Estimates, from a fitted model

# ML-estimated atomic volume Ω [Å³]; ML-estimated total thermal conductivity [W/(m K)]; ML-estimated Debye temperature [K]; ML-estimated bulk modulus [GPa]
Co3K2S4 | 21.0 2.42 250 31.9
CeTeAs [Pnma] | 27.3 1.52 240 65
Tb13PrAs2O10 | 17.32 7.0 317 117
Nd2Er4S9 | 22.7 1.55 284 80
Sr0.28Ba1.72CoO2Cu2S2 | 17.24 1.51 263 73
Zn2Ge7H9NCl4O | 17.04 1.11 217 17.1
MgAgBiS3 [Pbam] | 21.6 0.58 231 50
Cu3Se2Br2O6 | 16.44 2.22 237 30.8